Estimated by a model fitted to DFT

We ran surrogate HSE06 on Fe on the Hf site paired with Na at a Hf site in monoclinic HfO2 and found that its energy gain upon Fe_Hf(0) + Na_Hf(-1) → Fe_Hf–Na_Hf(-1) is 0.75 eV. We ran estimated HSE06 on B on Hf's site next to a vacancy of Hf in HfZrO4 [Pc] (an ordered alloy) and found that its binding energy of the complex formed via B_Hf(-1) + v_Hf(0) → B_Hf–v_Hf(-1) is 1.08 eV. When Ga on the Al site beside Cd at an Al site in α-Al2O3 [R-3c] is calculated with ML-predicted HSE06, the charge-conserving binding energy for Cd_Al(-1) + Ga_Al(0) → Cd_Al–Ga_Al(-1) is 0.03 eV. We ran ML-estimated HSE06 on the Si_Ga-Na_i complex in wurtzite GaN and found that its reaction energy gain for Si_Ga(+1) + Na_i(+1) → Si_Ga–Na_i(+2) is -0.49 eV. We ran surrogate HSE06 on the B_Si-Sn_Si complex in Si2N2O [Cmc21] and found that its binding energy for B_Si(-1) + Sn_Si(0) → B_Si–Sn_Si(-1) is 0.32 eV. When a nearest-neighbor pair of N substituting for O and a Be atom occupying an In site in bixbyite In2O3 is calculated with ML-predicted HSE06, the binding energy for all-neutral constituents is 1.45 eV. When the nearest-neighbour configuration of the Na interstitial and a single As atom replacing C in 4H-SiC [P63mc] is calculated with ML-predicted HSE06, the binding energy of the pair in charge state 0 is 0.06 eV. When P replacing a Zn atom next to a Be_i interstitial in zinc-blende ZnS [F-43m] is calculated with estimated HSE06, the fixed-charge binding energy for P_Zn(-1) + Be_i(0) → P_Zn–Be_i(-1) is 1.27 eV. When interstitial Cu next to a Si_i interstitial in alpha-quartz SiO2 is calculated with surrogate HSE06, the binding energy at E_F = the conduction band's bottom is 0.5 eV. When O in place of one C atom beside Na at a C site in diamond (C) is calculated with ML-HSE06, the Fermi-level-dependent binding energy at the valence band's top is 3.81 eV. When the 1NN complex of one K atom in an interstitial position with one O atom in an interstitial position in wurtzite AlN is calculated with ML-HSE06, the energy lowering upon pairing, K_i(+1) + O_i(-2) → K_i–O_i(-1) is 1.67 eV. When Ag on Ga's site next to Ti on Ga's site in zinc-blende GaAs [F-43m] is calculated with surrogate HSE06, the pair binding energy at total charge -2 is 0.11 eV.